Surrogate-model predictions

1. InGaZnO4 in P2/m, nearest-neighbour configuration of Zn substituting for Ga and a single Sc atom replacing Zn, an ordered alloy: ML-HSE06 pair binding energy for a Fermi level at the valence band's top 0.04 eV
2. wurtzite GaN, Ba_Ga-V_Ga complex: ML-HSE06 (remark: shallow levels aren't counted) -2/-3 level relative to the VBM 2.59 eV
3. MgO, interstitially diffusing As, q = +5, rock-salt: surrogate r2SCAN migration barrier 3.17 eV
4. monoclinic HfO2, N on O's site next to interstitial Cr: ML-estimated HSE06 binding energy (positive if they attract) (Fermi level at the conduction band's bottom) -0.22 eV
5. zinc-blende ZnS, vacancy on the Zn sublattice adjacent to a single N atom replacing S: ML-predicted HSE06 E_B (neutral) 1 eV
6. beta-Si3N4 in P63/m, arsenic atom occupying a nitrogen site paired with a boron atom occupying a silicon site: estimated HSE06 equilibrium binding energy at mid-gap 0.8 eV
7. wurtzite AlN, Ni atom occupying an Al site paired with a Sn atom occupying an Al site: ML-predicted HSE06 binding energy (positive if they attract) (Ni_Al(-1) + Sn_Al(-1) → Ni_Al–Sn_Al(-2)) 0.04 eV
8. cubic BAs, 1NN complex of Lu on the B sublattice with a single F atom replacing As: ML-estimated HSE06 (remark: shallow levels aren't counted) location of ε(+2/+1) above the valence band edge 0.26 eV
9. rutile GeO2, N_O-P_O pair: estimated HSE06 fixed-charge binding energy (q = -2) -0.26 eV
10. quartz (SiO2) in P3221, Al_Si-Ba_Si complex: ML-estimated HSE06 (remark: shallow levels aren't counted) transition level above valence band (-2/-3) 4.79 eV
11. ZnO in P63mc, C migration by the interstitial mechanism, wurtzite, charge 0: ML-r2SCAN rate-limiting migration barrier 1.38 eV
12. theta-Al2O3, O vacancy paired with the Li-on-Al substitution at nearest-neighbour distance: estimated HSE06 complex binding energy with E_F at mid-gap 3.29 eV